Within ML-r²SCAN+rVV10, a cubic HfO2(110)/tetragonal GeO2(100) junction (remark: this method failed a lab check) is found to have a work of separation of 1.16 J m-2.

Within ML-PBEsol + spin-orbit coupling, LaPd2Al (Fm-3m, cubic) is found to have a room-temperature resistivity of 48 μΩ cm.

A Vac_As center in TlAsO3 (R-3, rhombohedral) (in the growth regime where the defect forms most readily) was studied in ML-r²SCAN with HSE06 band edges (remark: further charges may be stable), where its formation energy for EF in the middle of the band gap equals 4.12 eV.

Within ML-r²SCAN+rVV10, a NaTl-type LiGa(100)/monoclinic Sc2Si2O7(010) junction (remark: this method failed a lab check) is found to have a work of separation of 1.33 J m-2.

MgCdNiSe2O7(110) (F-43m, cubic) was studied in ML-DFT-r2SCAN, where its valence band maximum below the vacuum level equals 6.08 eV.

A neutral Sn vacancy in SnSiTe3 (P-31m) (Sn-rich) was studied in ML-DFT-r2SCAN, where its formation energy equals 1.62 eV.

Within ML-DFT-r2SCAN, MnNi3Ir3F12 (Cm, monoclinic) is found to have a bulk modulus K of 70 GPa.

Within ML-r²SCAN+rVV10, VGaFe3CuTe6(001) (P1, triclinic) (from the bulk band edges) is found to have a valence band maximum below the vacuum level of 4.96 eV.